# Surrogate-model predictions for known or invented materials

1. Cr3OTi (space group P4/mmm), (102)-oriented surface: ML-GGA-PBEsol E_vac − E_F 4.13 eV
2. Al5BaGa3O3V21 (space group P-4m2), (100)-oriented surface: ML-GGA-PBEsol E_vac − E_F 3.83 eV
3. Co3Sn2 (space group R-3m), (01-12)-oriented surface: ML-r²SCAN E_vac − E_F 4.48 eV
4. FeSi2U2 (space group P4/mbm), (100)-oriented surface: ML-r²SCAN E_vac − E_F 3.62 eV
5. Ga4H4Rh (space group I4/m), (110)-oriented surface: ML-GGA-PBEsol E_vac − E_F 4.02 eV
6. La2NiRh3 (space group R-3m), (11-23)-oriented surface: ML-GGA-PBEsol E_vac − E_F 3.25 eV
7. N3SiTi4 (space group R-3m), (0001)-oriented surface: ML-r²SCAN E_vac − E_F 5.03 eV
8. Si2SnTi (space group Fm-3m), (221)-oriented surface: ML-r²SCAN E_vac − E_F 4.35 eV
9. CoRh2S4 (space group C2/m), (100)-oriented surface: ML-r²SCAN E_vac − E_F 5.69 eV
10. B3FeW3 (space group Cmcm), (131)-oriented surface: ML-r²SCAN E_vac − E_F 4.81 eV
11. CaN4Ta2Y (space group R-3m), (0001)-oriented surface: ML-r²SCAN E_vac − E_F 3.26 eV
12. B3HfSc (space group Cmcm), (041)-oriented surface: ML-r²SCAN E_vac − E_F 3.77 eV